Machine-learning estimates, not calculations

Within ML-r2SCAN+rVV10, Cmmm Ta5B6(010) on I4/mcm Mo5Si3(101) is found to have a work of separation of 5.5 J/m².
Within ML-r2SCAN+rVV10, R-3m PtCoO2(11-20) deposited on P-3m1 SiTe2(0001) is found to have a work of separation of 1.3 J/m².
I-42d MgGeP2(100) deposited on Cm ScAl3N4(010) [wurtzite (11-20)] was studied in ML-r2SCAN+rVV10, where its work of separation equals 1.6 J/m².
Within ML-r2SCAN+rVV10, Pm-3m Ti3InN(100) deposited on Pm-3m AuZn(110) is found to have a work of separation of 2.7 J/m².
Within ML-r2SCAN+rVV10, Fd-3m YPt2(110) deposited on P4/mmm PdHg(101) is found to have a work of separation of 2.4 J/m².
Fm-3m Ca(111) on Fm-3m Fe3Al(100) was studied in ML-r2SCAN+rVV10, where its work of separation equals 2 J/m².
the Zn(0001)–scheelite-structured CaMoO4(112) interface was studied in ML-r2SCAN+rVV10 (remark: this method failed a lab check: a work of adhesion's change between two substrates), where its work of separation equals 0.4 J/m².
Within ML-r2SCAN+rVV10, Fm-3m LaTe(100) on P63/mmc Hf(0001) is found to have a work of separation of 1.8 J/m².
Pnma ScAlO3(110) deposited on R-3c TeO3(10-11) was studied in ML-r2SCAN+rVV10, where its work of separation equals 2.7 J/m².
Within ML-r2SCAN+rVV10, the Y(0001)–MnP-structured NiSi(111) interface (remark: this method has passed no lab check, and failed one on pairs that react) is found to have a work of separation of 3.4 J/m².
Within ML-r2SCAN+rVV10, P-6m2 WC(11-20) on R-3m Th3N4(0001) (remark: this method failed a lab check: work of separation) is found to have a work of separation of 2.6 J/m².
Fd-3m LuRh2(100) deposited on Fd-3m Si(100) was studied in ML-r2SCAN+rVV10 (remark: this method failed a lab check: work of separation), where its work of separation equals 4.7 J/m².
Within ML-r2SCAN+rVV10, Pm-3n Nb3Au(110) deposited on Pm-3m CsPbBr3(110) (remark: this method failed a lab check: work of separation) is found to have a work of separation of 1.6 J/m².
P-421m BaSe3(100) on Pm-3m K3OI(110) was studied in ML-r2SCAN+rVV10, where its work of separation equals 0.4 J/m².
Ca(001) on NbSi2(0001) (C40 structure) was studied in ML-r2SCAN+rVV10 (remark: this method has passed no lab check, and failed one on pairs that react), where its work of separation equals 1.9 J/m².
P21/m MoTe2(001) deposited on Fm-3m LaMg3(100) was studied in ML-r2SCAN+rVV10, where its work of separation equals 1.4 J/m².